ML estimates for known or invented materials (not simulated directly):

ML-r²SCAN+U shifted to the HSE06 gap predicts that Li3PoF7 (space group Cm) has a refractive index at 589 nm of 1.59.

ML-r²SCAN shifted to the HSE06 gap gives Rb₂W₃O₉(IrO₃) (space group P31c) a refractive index at 589 nm of 2.24.

ML-r²SCAN+U shifted to the HSE06 gap predicts that RbGaO(PO₄)Br (space group P4/nmm) has a refractive index at 589 nm of 1.64.

ML-r²SCAN+rVV10 shifted to the HSE06 gap gives SrCaCe2Ag4F16 (space group P-3m1) a refractive index at 589 nm of 1.94.

ML-r²SCAN+rVV10 shifted to the HSE06 gap gives Ag3AsSe3O (space group P1) a refractive index at 589 nm of 3.28.

ML-r²SCAN+rVV10 shifted to the HSE06 gap gives CsBaNiS4 (space group P21/m) a refractive index at 589 nm of 2.49.

ML-r²SCAN shifted to the HSE06 gap predicts that Ca₄GeP₄ (space group P4̄3n) has a refractive index at 589 nm of 3.42.

ML-r²SCAN+rVV10 shifted to the HSE06 gap predicts that C₁₄H₁₂F₁₂I₂N₂ (space group P1̄) has a refractive index at 589 nm of 1.66.

ML-r²SCAN+rVV10 shifted to the HSE06 gap predicts that HgC₁₀N₂H₈Cl₂ (space group Cmmm) has a refractive index at 589 nm of 1.95.

ML-r²SCAN shifted to the HSE06 gap predicts that Ra6Ga3Si3N11 (space group P21) has a refractive index at 589 nm of 2.39.

ML-r²SCAN+U shifted to the HSE06 gap predicts that LiP₄O₁₀ (space group P1) has a refractive index at 589 nm of 1.58.

ML-r²SCAN+rVV10 shifted to the HSE06 gap predicts that Li₂Ca₂SbAs (space group P6̄m2) has a refractive index at 589 nm of 3.48.

ML-r²SCAN shifted to the HSE06 gap gives K2PbSi3O9 (space group P63/m) a refractive index at 589 nm of 1.67.

ML-r²SCAN shifted to the HSE06 gap gives NaBiW₂O₈ (sodium bismuth tungstate) (space group P1̄) a refractive index at 589 nm of 2.25.

ML-r²SCAN shifted to the HSE06 gap gives Ac(SH)₃ (space group P6₃/m) a refractive index at 589 nm of 2.07.

ML-r²SCAN shifted to the HSE06 gap gives Sc7TaW12O48 (space group P1) a refractive index at 589 nm of 1.74.

ML-r²SCAN shifted to the HSE06 gap predicts that As₃Ag₂Si₄O₁₄ (space group C2/c) has a refractive index at 589 nm of 1.81.

ML-r²SCAN shifted to the HSE06 gap gives NaLuMo₂O₈ (space group I4̄) a refractive index at 589 nm of 2.19.

ML-r²SCAN shifted to the HSE06 gap predicts that CaCuZnF₇ (space group P2₁/c) has a refractive index at 589 nm of 1.71.

ML-r²SCAN shifted to the HSE06 gap predicts that Sr₂InTaO₆ (space group R3) has a refractive index at 589 nm of 2.00.

ML-r²SCAN+U shifted to the HSE06 gap gives Y₂CdMnO₆ (space group C2/m) a refractive index at 589 nm of 2.25.

ML-r²SCAN+rVV10 shifted to the HSE06 gap gives PO₃ (space group C2/m) a refractive index at 589 nm of 1.57.

ML-r²SCAN+rVV10 shifted to the HSE06 gap gives CAuCl2 (space group C2/m) a refractive index at 589 nm of 2.34.

ML-r²SCAN+U+rVV10 shifted to the HSE06 gap predicts that K₅Mg₂Fe₃I₁₅ (space group Pnma) has a refractive index at 589 nm of 2.01.

ML-r²SCAN+U shifted to the HSE06 gap gives ZnNi(TeO3)2 (space group C2/c) a refractive index at 589 nm of 2.15.

ML-r²SCAN+rVV10 shifted to the HSE06 gap gives S₆H₉F₆NdO₉ (space group P1̄) a refractive index at 589 nm of 1.63.

ML-r²SCAN shifted to the HSE06 gap predicts that AcNpTl₂Co₂O₉ (space group P2₁/c) has a refractive index at 589 nm of 2.68.

ML-r²SCAN shifted to the HSE06 gap predicts that PbAgF₆ (space group P1̄) has a refractive index at 589 nm of 1.83.

ML-r²SCAN+rVV10 shifted to the HSE06 gap gives C₂₆H₃₁NO₃ (space group P1) a refractive index at 589 nm of 1.72.

ML-r²SCAN+rVV10 shifted to the HSE06 gap predicts that ZnBi2Se4 (space group R-3m) has a refractive index at 589 nm of 4.98.

ML-r²SCAN shifted to the HSE06 gap predicts that Cs₂C₅O₁₁ (space group I4/mmm) has a refractive index at 589 nm of 1.55.

ML-r²SCAN+U+rVV10 shifted to the HSE06 gap predicts that LiCsFe₂Cl₈ (space group C2/m) has a refractive index at 589 nm of 1.81.